Surrogate-model predictions

Calculations on Fe3Al(100)/Sr3Ti2O7(001) with surrogate r2SCAN+rVV10 (remark: this method failed a lab check: work of separation) yield an interfacial work of separation of 1.51 J m-2.
With surrogate r2SCAN+rVV10, we obtain for LuS(100)/LaCuO3(11-20) an interfacial work of separation of 5.15 J m-2.
Calculations on Cmcm CrB(010) on Im-3m Mo(100) with surrogate r2SCAN+rVV10 yield an interfacial work of separation of 5.51 J m-2.
Calculations on ScSe(100)/Ta2Se(001) with surrogate r2SCAN+rVV10 yield an interfacial work of separation of 0.46 J m-2.
With surrogate r2SCAN+rVV10, we obtain for P-6m2 ZrTe(11-20) on R-3 YI3(0001) (remark: this method failed a lab check: work of separation) an interfacial work of separation of 0.37 J m-2.
Calculations on HfTe3(001)/Si(100) with surrogate r2SCAN+rVV10 (remark: this method failed a lab check: work of separation) yield an interfacial work of separation of 0.9 J m-2.
Calculations on P6222 NbSi2(0001) on F-43m BeTe(100) with surrogate r2SCAN+rVV10 (remark: this method failed a lab check: work of separation) yield an interfacial work of separation of 1.63 J m-2.
Calculations on triclinic HfZrO4(001) [baddeleyite (001)]/MgSiN2(010) with surrogate r2SCAN+rVV10 yield an interfacial work of separation of 3.21 J m-2.
Calculations on YPt3(110)/CuInS2(110) with surrogate r2SCAN+rVV10 (remark: this method failed a lab check: work of separation) yield an interfacial work of separation of 2.38 J m-2.
With surrogate r2SCAN+rVV10, we obtain for a K(110) coating on LaPO4(001) (remark: this method failed a lab check: a work of adhesion's change between two substrates) an interfacial work of separation of 0.61 J m-2.
Calculations on MgB2(0001)/Y5Ge3(0001) with surrogate r2SCAN+rVV10 yield an interfacial work of separation of 3.74 J m-2.
Calculations on TiB2(10-12)/InP(110) with surrogate r2SCAN+rVV10 (remark: this method failed a lab check: work of separation) yield an interfacial work of separation of 2.19 J m-2.
With surrogate r2SCAN+rVV10, we obtain for BaAg5(11-21)/In(001) an interfacial work of separation of 1.48 J m-2.
Calculations on Pm-3m NdZn(100) on Immm CsS(011) with surrogate r2SCAN+rVV10 (remark: this method failed a lab check: work of separation) yield an interfacial work of separation of 1.25 J m-2.
With surrogate r2SCAN+rVV10, we obtain for SrHg(100)/VRh3(111) an interfacial work of separation of 2.54 J m-2.
With surrogate r2SCAN+rVV10, we obtain for SrSb2O6(10-12)/rhombohedral LaAlO3(01-12) an interfacial work of separation of 2.09 J m-2.
With surrogate r2SCAN+rVV10, we obtain for Cu(110)/MgCu2(111) an interfacial work of separation of 3.06 J m-2.
Calculations on P4/mbm Nb3B2(100) on I4/mmm K2MgH4(001) with surrogate r2SCAN+rVV10 (remark: this method failed a lab check: work of separation) yield an interfacial work of separation of 0.78 J m-2.
Calculations on YScO3(001)/Sr3Ti2O7(001) with surrogate r2SCAN+rVV10 yield an interfacial work of separation of 1.06 J m-2.
Calculations on a Nb(110) coating on HfGeO4(112) with surrogate r2SCAN+rVV10 (remark: this method failed a lab check: a work of adhesion's change between two substrates) yield an interfacial work of separation of 3.09 J m-2.
With surrogate r2SCAN+rVV10, we obtain for Fm-3m Cu(111) on P-3m1 CaMg2N2(10-11) (remark: this method failed a lab check: work of separation) an interfacial work of separation of 1.28 J m-2.
Calculations on LaPb3(111)/Rb2PbCl6(111) with surrogate r2SCAN+rVV10 (remark: this method failed a lab check: work of separation) yield an interfacial work of separation of 1.62 J m-2.
Calculations on P2/c ScTaO4(010) on P2/c InTaO4(010) with surrogate r2SCAN+rVV10 yield an interfacial work of separation of 2.19 J m-2.
Calculations on Pbcn FeAl3Si2(001) on P4/nmm CaHBr(001) with surrogate r2SCAN+rVV10 (remark: this method failed a lab check: work of separation) yield an interfacial work of separation of 0.26 J m-2.
With surrogate r2SCAN+rVV10, we obtain for Ba2ZnSb2(110)/Rb2Se3(110) an interfacial work of separation of 0.55 J m-2.
Calculations on YPd3(100)/MgF2(100) with surrogate r2SCAN+rVV10 (remark: this method failed a lab check: work of separation) yield an interfacial work of separation of 0.7 J m-2.
Calculations on Ir(110)/LaCuO2(01-12) with surrogate r2SCAN+rVV10 (remark: this method failed a lab check: work of separation) yield an interfacial work of separation of 1.84 J m-2.
With surrogate r2SCAN+rVV10, we obtain for Ti5Al2C3(0001)/V2MoO8(010) (remark: this method failed a lab check: work of separation) an interfacial work of separation of 4.9 J m-2.
With surrogate r2SCAN+rVV10, we obtain for ZrGe(010)/SrGa4(101) an interfacial work of separation of 1.83 J m-2.
With surrogate r2SCAN+rVV10, we obtain for La10Si8O3(10-10)/NbIr(101) an interfacial work of separation of 3.05 J m-2.
With surrogate r2SCAN+rVV10, we obtain for VP(10-10)/CuInTe2(001) (remark: this method failed a lab check: work of separation) an interfacial work of separation of 1.59 J m-2.
Calculations on P42/mnm MnF2(101) on R-3m Ba3V2O8(0001) with surrogate r2SCAN+rVV10 yield an interfacial work of separation of 0.44 J m-2.